# Output of a DFT surrogate for known or invented materials (not calculations)

With ML-r2SCAN+rVV10, we obtain for single-layer MoSSe (Se side down) in contact with WSi2(110) a unrelaxed work of separation of 0.83 J/m².
With ML-r2SCAN+rVV10, we obtain for single-layer WSe2 in contact with RuO2(110) a unrelaxed work of separation of 0.42 J/m².
With ML-r2SCAN+rVV10, we obtain for single-layer PdSe2 in contact with Zn(10-10) a unrelaxed work of separation of 0.54 J/m².
Calculations on single-layer InSe in contact with Re(10-10) with ML-r2SCAN+rVV10 yield a unrelaxed work of separation of 4.04 J/m².
Calculations on monolayer SnS on As(01-12) with ML-r2SCAN+rVV10 yield a unrelaxed work of separation of 0.41 J/m².
With ML-r2SCAN+rVV10, we obtain for single-layer BiOBr in contact with Ti2CCl2 a unrelaxed work of separation of 0.22 J/m².
Calculations on single-layer SnSe in contact with ZrSiSe with ML-r2SCAN+rVV10 yield a unrelaxed work of separation of 0.38 J/m².
Calculations on monolayer MoSe2 on Zr(0001) with ML-r2SCAN+rVV10 yield a unrelaxed work of separation of 2.21 J/m².